# ML estimates for known or invented materials

Calculations on ThSe2 [Pnma] with ML-GGA-PBEsol yield a bulk modulus of 83 GPa.
With ML-r²SCAN, we obtain for the (0001) surface plane of Ga₂Pd₃Si₄ [P3̄m1, trigonal] a work function of 4.67 eV.
With ML-r²SCAN, quasi-harmonic to first order, we obtain for Hf₂Ni₃Pd [P4₃32, cubic] a mean linear thermal expansion at 300 K by r2SCAN of 9.9 10⁻⁶/K.
Calculations on a missing O atom in Ca₄Ni₃O₇ [Immm, orthorhombic] (at the defect's most favorable μ limit) with ML-r²SCAN with HSE06 band edges (remark: further charges may be stable) yield a formation energy with Fermi level in mid gap of 1.58 eV.
Calculations on a Td-WTe₂ contact to single-layer WSi₂N₄ with ML-r²SCAN+rVV10 with HSE06 band edges (remark: this method failed a lab check) yield an electron barrier of 1.58 eV.
Calculations on a neutral missing O atom in Ba₇KO₂₄Si₄Ta₄ [P4̄3m, cubic] (oxygen-rich environment) with ML-r²SCAN yield a formation energy of 6.31 eV.
Calculations on Ca₃Cl₂Er [C2/m, monoclinic] with ML-r²SCAN+rVV10 yield a plasma frequency of 1.74 eV.
Calculations on the gallium nitride/a-Tm₀.₈Nb₀.₂O₁.₇ interface with ML-r²SCAN with hybrid band edges (remark: a learned potential made the glass; this method failed a lab check; 4f levels left out) yield an electron barrier of 1.28 eV.
With ML-HSE06, we obtain for HfPdS₆Ti₂ [R3̄, rhombohedral] a predicted band gap of 0.58 eV.
With ML-r²SCAN, we obtain for Cs₂PbSe₄Zn [I4̄2m, tetragonal] a formation energy of -0.92 eV/atom.
Calculations on TaTi3MnRu4Pt3 [P4/mmm] with ML-r²SCAN yield a bulk modulus of 236 GPa.
Calculations on amorphous Zr89La7Mo4 oxide with ML-r²SCAN+rVV10 (remark: a learned potential made the glass) yield a density of 5.59 g/cm³.
With ML-r²SCAN, we obtain for Ag₂GaLa₈ [C2/m, monoclinic] a formation energy of -0.20 eV/atom.
With ML-r²SCAN, we obtain for Ag2AlO4 [C2/c] an electron effective mass of 2.58 m_e.
Calculations on ruthenium(0001)/copper aluminum oxide (011̄2) (delafossite structure) with ML-r²SCAN+rVV10 (remark: this method failed a lab check) yield a work of separation of 1.62 J/m².
Calculations on the (110) surface plane of MgReO₄Cl·2H₂O [Cmcm, orthorhombic] with ML-r²SCAN yield a surface energy of 0.28 J/m2.